{"compound": "melt-quenched amorphous Hf₀.₆₇Zr₀.₁₉Ti₀.₁₄O₂", "method": "ML-r2SCAN with HSE06's shift", "remark": "a learned potential made the glass; this method failed a lab check", "predicted optical band gap (Tauc) [eV]": 4.40}
{"compound": "melt-quenched amorphous silicon boron barium oxynitride (B/(Si+B+Ba) = 0.29, Ba/(Si+B+Ba) = 0.2, N/(N+O) = 0.43)", "method": "ML-r2SCAN with HSE06's shift", "remark": "a learned potential made the glass; this method failed a lab check", "predicted optical band gap (Tauc) [eV]": 4.87}
{"compound": "amorphous P75B25 oxynitride with 32% N", "method": "ML-r2SCAN with HSE06's shift", "remark": "a learned potential made the glass; this method failed a lab check", "predicted optical band gap (Tauc) [eV]": 5.67}
{"compound": "melt-quenched amorphous W₀.₈₇Zn₀.₀₇Ti₀.₀₆O₂.₈", "method": "ML-r2SCAN with HSE06's shift", "remark": "a learned potential made the glass; this method failed a lab check", "predicted optical band gap (Tauc) [eV]": 4.02}
{"compound": "melt-quenched amorphous Zr₀.₄₆Hf₀.₄₂Sc₀.₁₂O₁.₉₄", "method": "ML-r2SCAN with HSE06's shift", "remark": "a learned potential made the glass; this method failed a lab check", "predicted optical band gap (Tauc) [eV]": 5.21}
{"compound": "amorphous Si63Al17Y14Ti6 oxide", "method": "ML-r2SCAN with HSE06's shift", "remark": "a learned potential made the glass; this method failed a lab check", "predicted optical band gap (Tauc) [eV]": 4.81}
{"compound": "melt-quenched amorphous Hf₀.₆₂Al₀.₃₁Si₀.₀₇O₁.₈₅", "method": "ML-r2SCAN with HSE06's shift", "remark": "a learned potential made the glass; this method failed a lab check", "predicted optical band gap (Tauc) [eV]": 5.69}
{"compound": "amorphous Si43N21Ta20Nb16 oxide", "method": "ML-r2SCAN with HSE06's shift", "remark": "a learned potential made the glass; this method failed a lab check", "predicted optical band gap (Tauc) [eV]": 4.37}
{"compound": "melt-quenched amorphous La₀.₇₈Si₀.₁₂P₀.₁O₁.₆₆", "method": "ML-r2SCAN with HSE06's shift", "remark": "a learned potential made the glass; this method failed a lab check", "predicted optical band gap (Tauc) [eV]": 5.36}
{"compound": "melt-quenched amorphous P₀.₀₄Se₀.₄₃S₀.₅₃", "method": "ML-r2SCAN with HSE06's shift", "remark": "a learned potential made the glass; this method failed a lab check", "predicted optical band gap (Tauc) [eV]": 1.91}
{"compound": "melt-quenched amorphous Ge₀.₃₆As₀.₁₈Se₀.₄₆", "method": "ML-r2SCAN with HSE06's shift", "remark": "a learned potential made the glass; this method failed a lab check", "predicted optical band gap (Tauc) [eV]": 1.06}
{"compound": "amorphous Si56Ta44 oxide", "method": "ML-r2SCAN with HSE06's shift", "remark": "a learned potential made the glass; this method failed a lab check", "predicted optical band gap (Tauc) [eV]": 5.15}
{"compound": "melt-quenched amorphous B₀.₄₉Al₀.₃₁Si₀.₂O₁.₆", "method": "ML-r2SCAN with HSE06's shift", "remark": "a learned potential made the glass; this method failed a lab check", "predicted optical band gap (Tauc) [eV]": 7.12}
{"compound": "amorphous Hf77Lu15Al8 oxide", "method": "ML-r2SCAN with HSE06's shift", "remark": "a learned potential made the glass; this method failed a lab check", "predicted optical band gap (Tauc) [eV]": 5.52}
{"compound": "melt-quenched amorphous Sn₀.₁Ge₀.₁₄Sb₀.₁₆Se₀.₆", "method": "ML-r2SCAN with HSE06's shift", "remark": "a learned potential made the glass; this method failed a lab check", "predicted optical band gap (Tauc) [eV]": 1.36}
{"compound": "melt-quenched amorphous La₀.₄₅Pb₀.₂₄Ti₀.₁₆Zr₀.₁₅O₁.₅₃", "method": "ML-r2SCAN with HSE06's shift", "remark": "a learned potential made the glass; this method failed a lab check", "predicted optical band gap (Tauc) [eV]": 3.48}
{"compound": "melt-quenched amorphous aluminum yttrium oxynitride (Y/(Al+Y) = 0.15, N/(N+O) = 0.44)", "method": "ML-r2SCAN with HSE06's shift", "remark": "a learned potential made the glass; this method failed a lab check", "predicted optical band gap (Tauc) [eV]": 4.28}
{"compound": "melt-quenched amorphous Al₀.₇₅La₀.₁₈Ti₀.₀₇O₁.₅₄", "method": "ML-r2SCAN with HSE06's shift", "remark": "a learned potential made the glass; this method failed a lab check", "predicted optical band gap (Tauc) [eV]": 4.65}
{"compound": "amorphous Nb46Ta20Y19Si15 oxide", "method": "ML-r2SCAN with HSE06's shift", "remark": "a learned potential made the glass; this method failed a lab check", "predicted optical band gap (Tauc) [eV]": 4.43}
{"compound": "amorphous Ge13Zn16Te4Se67", "method": "ML-r2SCAN with HSE06's shift", "remark": "a learned potential made the glass; this method failed a lab check", "predicted optical band gap (Tauc) [eV]": 1.51}
{"compound": "melt-quenched amorphous Si₀.₅₄Lu₀.₄₆O₁.₇₇", "method": "ML-r2SCAN with HSE06's shift", "remark": "a learned potential made the glass; this method failed a lab check", "predicted optical band gap (Tauc) [eV]": 6.16}
{"compound": "amorphous Si70Al19Ti6B5 oxide", "method": "ML-r2SCAN with HSE06's shift", "remark": "a learned potential made the glass; this method failed a lab check", "predicted optical band gap (Tauc) [eV]": 4.77}
{"compound": "melt-quenched amorphous Zn₀.₃₂Te₀.₁₉Se₀.₄₉", "method": "ML-r2SCAN with HSE06's shift", "remark": "a learned potential made the glass; this method failed a lab check", "predicted optical band gap (Tauc) [eV]": 1.23}
{"compound": "melt-quenched amorphous Zr₀.₈Ti₀.₀₉Nb₀.₀₈P₀.₀₃O₂.₀₆", "method": "ML-r2SCAN with HSE06's shift", "remark": "a learned potential made the glass; this method failed a lab check", "predicted optical band gap (Tauc) [eV]": 4.46}